Read every value below as a machine-learned estimate of what the stated method would give, not as a calculation or measurement. Some random noise has been added.

For a system consisting of W substituting for Ti adjacent to the Cu_i defect in TiO2 (P42/mnm), the ML-predicted HSE06 pairing energy (isolated neutral defects minus neutral pair, positive if bound) is 1.96 eV.
For the pair binding energy of BAs with the Ta interstitial sitting right next to the Si_As substitutional defect (remark: all defects neutral), ML-predicted HSE06 yields about 2.20 eV.
For the neutral binding energy (referenced to the two isolated neutral defects, positive if pairing is favoured) of a pair of adjacent defects in rutile SnO2 comprising the Al_i defect and interstitial C, ML-predicted HSE06 yields about 0.9 eV.
For SiC (F-43m) in which a single C vacancy has captured the Ag_i defect, ML-predicted HSE06 gives the neutral-pair binding energy as 5.7 eV.
With the ML-predicted HSE06 functional, the pair dissociation energy (energy needed to split the neutral pair into isolated neutral defects) for the Bi-on-O substitution in the first coordination shell of the Cu vacancy in Cu2O works out to 1.08 eV.
Entry for a defect pair in AlAs (F-43m) with a single Ti atom replacing Al next to the F-on-As substitution (remark: all defects neutral): ML-predicted HSE06 pair binding energy = 0.7 eV.
The short answer is that the ML-predicted HSE06 pair binding strength (energy by which the neutral pair lies below its separate neutral constituents) for a pair of adjacent defects in 3C-SiC comprising S substituting for C and P at a site normally held by C is 1.3 eV.
ML-predicted HSE06 predicts the neutral-state binding energy for the Bi_As substitutional defect in the first coordination shell of Fe substituting for Al in AlAs (F-43m) to be 0.74 eV.
In the case of the nearest-neighbour pair of the H-on-O substitution and one O atom in an interstitial position in wurtzite BeO, the pair stabilization energy (energy saved by combining two neutral defects into a neutral complex) from ML-predicted HSE06 is 5.4 eV.
For a system consisting of a pair of adjacent defects in MgO comprising one Pt atom in place of a host Mg atom and the Au_i defect (remark: all defects neutral), the ML-predicted HSE06 pair binding energy is 5.72 eV.
The ML-predicted HSE06 number for the binding energy (neutral pair relative to its separate neutral parts, positive if bound) of a defect pair in ZnO with one F atom in place of a host O atom next to the Co_Zn substitutional defect is 0.9 eV.
Going by ML-predicted HSE06, the neutral binding energy (referenced to the two isolated neutral defects, positive if pairing is favoured) for a vacancy on the Sb sublattice and Ba on the Ga sublattice side by side in zinc-blende GaSb should be 2.5 eV.
The neutral binding energy (referenced to the two isolated neutral defects, positive if pairing is favoured) for the first-neighbour pair formed by the Ni_i defect and an extra Ag atom between lattice sites in tetragonal SrTiO3, according to ML-predicted HSE06, is 0.6 eV.
The value we adopt for the ML-predicted HSE06 pair stabilization energy (energy saved by combining two neutral defects into a neutral complex) of interstitial Mn as a nearest neighbour of the H_C substitutional defect in diamond is about 10.5 eV.
Modelling an extra vanadium atom between lattice sites in the first coordination shell of the V_N defect in wurtzite AlN with ML-predicted HSE06, one finds that the binding energy (cost of moving the two defects far apart, all species neutral) is 3.08 eV.
At the ML-predicted HSE06 level, the pair binding energy (neutral charge states, negative if unbound) for the Ga monovacancy with the Mn_Ga substitutional defect as its nearest neighbour in zinc-blende GaAs is about 1.0 eV.
This section concerns the nearest-neighbour pair of substitutional F on the P site and substitutional Be on the In site in zinc-blende InP, whose pair stabilization energy (energy saved by combining two neutral defects into a neutral complex) in ML-predicted HSE06 is 1.7 eV.
For Hf on the Ga sublattice as a nearest neighbour of Pd at an interstitial site in GaP (F-43m), the ML-predicted HSE06 defect binding energy (pair and separate parts all uncharged, positive means bound) is about 1.2 eV.
